amorphous Si40Zn29Ge18Sn13 oxide by ML-r2SCAN with HSE06's shift (remark: a learned potential made the glass; this method failed a lab check) -> optical constant n at 633 nm 1.70
amorphous Sb65As26Al9 oxide by ML-r2SCAN with HSE06's shift (remark: a learned potential made the glass; this method failed a lab check) -> optical constant n at 633 nm 1.95
amorphous Ta17.8La5.6Hf4.4Zr3.4O68.7 by ML-r2SCAN with HSE06's shift (remark: a learned potential made the glass; this method failed a lab check) -> optical constant n at 633 nm 2.10
amorphous B50Te41Zr9 oxide by ML-r2SCAN with HSE06's shift (remark: a learned potential made the glass; this method failed a lab check) -> optical constant n at 633 nm 1.91
amorphous Te27.5Al3.7Si2.7O66 by ML-r2SCAN with HSE06's shift (remark: a learned potential made the glass; this method failed a lab check) -> optical constant n at 633 nm 2.07
amorphous Hf19.2Ta8Ti4.8O68 by ML-r2SCAN with HSE06's shift (remark: a learned potential made the glass; this method failed a lab check) -> optical constant n at 633 nm 2.14
amorphous Zn25.5Te12.8Al4.3O57.4 by ML-r2SCAN with HSE06's shift (remark: a learned potential made the glass; this method failed a lab check) -> optical constant n at 633 nm 2.02
amorphous Bi22.8Nb9.4Al4O63.8 by ML-r2SCAN with HSE06's shift (remark: a learned potential made the glass; this method failed a lab check) -> optical constant n at 633 nm 2.29
amorphous Mg26.9Sn8.7Nb5.8O58.7 by ML-r2SCAN with HSE06's shift (remark: a learned potential made the glass; this method failed a lab check) -> optical constant n at 633 nm 1.90
amorphous Na31.4Si17.6O51 by ML-r2SCAN with HSE06's shift (remark: a learned potential made the glass; this method failed a lab check) -> optical constant n at 633 nm 1.53
amorphous Zn53Ge33Sn14 oxide by ML-r2SCAN with HSE06's shift (remark: a learned potential made the glass; this method failed a lab check) -> optical constant n at 633 nm 1.93
amorphous Hf10.9Zr10.2Y10.2Ti3.9O65 by ML-r2SCAN with HSE06's shift (remark: a learned potential made the glass; this method failed a lab check) -> optical constant n at 633 nm 2.12
amorphous Al45.8O25.5N28.8 by ML-r2SCAN with HSE06's shift (remark: a learned potential made the glass; this method failed a lab check) -> optical constant n at 633 nm 1.91
amorphous Al18.8B15.6Zr4.7O60.9 by ML-r2SCAN with HSE06's shift (remark: a learned potential made the glass; this method failed a lab check) -> optical constant n at 633 nm 1.69
amorphous Si30.4Mg6.2O56.5N7 by ML-r2SCAN with HSE06's shift (remark: a learned potential made the glass; this method failed a lab check) -> optical constant n at 633 nm 1.57
amorphous Si14.4Pb14B11.6O60.1 by ML-r2SCAN with HSE06's shift (remark: a learned potential made the glass; this method failed a lab check) -> optical constant n at 633 nm 1.82
amorphous Si12.5Al12.2Ta9.1O66.2 by ML-r2SCAN with HSE06's shift (remark: a learned potential made the glass; this method failed a lab check) -> optical constant n at 633 nm 1.69
amorphous Si20.1B12.9Al2.9O64 by ML-r2SCAN with HSE06's shift (remark: a learned potential made the glass; this method failed a lab check) -> optical constant n at 633 nm 1.46
amorphous Ca39.5Si7O53.5 by ML-r2SCAN with HSE06's shift (remark: a learned potential made the glass; this method failed a lab check) -> optical constant n at 633 nm 1.79
amorphous Y25.6La14.4O60 by ML-r2SCAN with HSE06's shift (remark: a learned potential made the glass; this method failed a lab check) -> optical constant n at 633 nm 2.02
amorphous Si48K28Cs15P9 oxide by ML-r2SCAN with HSE06's shift (remark: a learned potential made the glass; this method failed a lab check) -> optical constant n at 633 nm 1.52
amorphous In28.9Hf6.3Zn4.4O60.4 by ML-r2SCAN with HSE06's shift (remark: a learned potential made the glass; this method failed a lab check) -> optical constant n at 633 nm 2.10
amorphous Te48Ag29Zr23 oxide by ML-r2SCAN with HSE06's shift (remark: a learned potential made the glass; this method failed a lab check) -> optical constant n at 633 nm 2.14
amorphous Zr20.2Te11.4La2O66.3 by ML-r2SCAN with HSE06's shift (remark: a learned potential made the glass; this method failed a lab check) -> optical constant n at 633 nm 2.13
amorphous Ni37Zn35Ga28 oxide by ML-r2SCAN with HSE06's shift (remark: a learned potential made the glass; this method failed a lab check) -> optical constant n at 633 nm 1.99
amorphous Te27.7Zn2.8B2.4Ti1.7O65.3 by ML-r2SCAN with HSE06's shift (remark: a learned potential made the glass; this method failed a lab check) -> optical constant n at 633 nm 2.15
amorphous Si23.6Y9.5Al2.1O64.7 by ML-r2SCAN with HSE06's shift (remark: a learned potential made the glass; this method failed a lab check) -> optical constant n at 633 nm 1.63
amorphous Si18.8Al14.8Sr3.3O63.1 by ML-r2SCAN with HSE06's shift (remark: a learned potential made the glass; this method failed a lab check) -> optical constant n at 633 nm 1.55
amorphous Hf36H25Mg25Zr14 oxide by ML-r2SCAN with HSE06's shift (remark: a learned potential made the glass; this method failed a lab check) -> optical constant n at 633 nm 1.97
amorphous Hf16.6Zr12.2Y4.1Nb1O66.2 by ML-r2SCAN with HSE06's shift (remark: a learned potential made the glass; this method failed a lab check) -> optical constant n at 633 nm 2.13
amorphous Zn46Ba4O50 by ML-r2SCAN with HSE06's shift (remark: a learned potential made the glass; this method failed a lab check) -> optical constant n at 633 nm 2.08
amorphous Si19.9Al11.3Ta7.8O30.5N30.5 by ML-r2SCAN with HSE06's shift (remark: a learned potential made the glass; this method failed a lab check) -> optical constant n at 633 nm 1.99